The following values are all machine-learning estimates of the named functional's results, rather than calculations or measurements. Some random noise has been added.

ML-estimated HSE06 hybrid DFT predicts the complex binding energy (energy cost of separating the pair) for neutral pair from neutral constituents for In on Ge's site next to Li on Ge's site in diamond-cubic Ge (Fd-3m) to be about 1.10 eV.
The ML-estimated HSE06 hybrid DFT prediction for the E_bind (positive means attraction) for neutral pair from neutral constituents of the Ti–Si complex (Ti_i–Si_As) in cubic gallium arsenide is 1.4 eV.
With ML-estimated HSE06 hybrid DFT, the binding energy of the complex for neutral defects (positive means attraction) for Be on Si's site next to Mg on Ge's site in zinc-blende SiGe (F-43m, an ordered alloy) is 1.3 eV.
For a system consisting of Cu (001) deposited over C at an areal density of 5.1 nm^-2 on B-ended TiB2 (0001) (aluminium diboride structure) (remark: this method has passed no lab check, and failed one on pairs that react), the ML-estimated r²SCAN+rVV10 work of separation (relaxed, with the impurity staying on whichever surface gives the lower energy) is 3.6 J m⁻².
We consider a Cr<sub>i</sub>-Al<sub>i</sub> pair in zinc blende Si<sub>0.5</sub>Ge<sub>0.5</sub> (ordered arrangement of the alloy atoms), for which the ML-estimated HSE06 hybrid DFT pair binding energy for neutral pair from neutral constituents (positive means attraction) is 0.94 eV.
Within ML-estimated r2SCAN meta-GGA, the work of separation (relaxed separated slabs minus the joined interface, per unit area, with the impurity on its preferred side) for the Bi (0001)/SiO2 (110) (rutile structure) interface with 4.0 atoms of Ti per square nanometre (remark: not checked against measurements) comes to 0.57 J m⁻².
The ML-estimated r²SCAN+rVV10 prediction for the interfacial work of separation of the TiN (001)/TiB (210) (FeB structure) stack with an amount of Al equivalent to 0.39 ML between the layers (remark: this method has passed no lab check, and failed one on pairs that react) is 1.4 J m⁻².
For a system consisting of a vacant Mo site and Ti substituting for Mo side by side in MoSe2 monolayer, the ML-estimated HSE06 hybrid DFT binding energy (energy released when two neutral defects form a neutral pair) is about 0.9 eV.
Density functional theory with ML-estimated HSE06 hybrid DFT puts the capture energy (drop in energy on adding one neutral interstitial to the neutral cluster) for Cu at an interstitial site bound to a vacancy whose nearest neighbours include two S in diamond cubic Si (Fd-3m) at 2.9 eV.
For Rh (111) in contact with TiN (001) (rock salt structure) across an interface containing 2.2 atoms/nm² of C (remark: this method has passed no lab check, and failed one on pairs that react), the ML-estimated r²SCAN+rVV10 interfacial work of separation is 2.8 J m⁻².
Modelling Br_O-Ti_In in bixbyite In₂O₃ with ML-estimated HSE06 hybrid DFT, one finds that the binding energy (positive if they attract) (between neutral defects) is 0.0 eV.
The segregation energy (energy change on moving the dopant from inside the semiconductor to its most stable interface site) that ML-estimated r2SCAN meta-GGA assigns to Bi on a host lattice site at the interface of Re on Si (111) (remark: an idealized interface) is about -0.93 eV.
